Estimates for ideal, clean interfaces

{"formula": "I4/m Hf5Te4(110) on Pm-3n Nb3Sn(100)", "xc": "ML-r²SCAN+rVV10", "W_sep [J/m²]": 1.9}
{"formula": "Fm-3m Rh(110) on a Fd-3m La2Zr2O7(110) substrate", "xc": "ML-r²SCAN+rVV10", "remark": "this method failed a lab check: work of separation", "W_sep [J/m²]": 1.3}